Q: What does ML-r²SCAN with HSE06 band edges give for AuCu3 on Ge(001) (remark: this method failed a lab check)?
A: The electron Schottky barrier is 0.59 eV.

Task: estimate the ML-r²SCAN result for AlGe2Nb3Ru3 in P31m.
Answer: formation enthalpy -0.52 eV atom⁻¹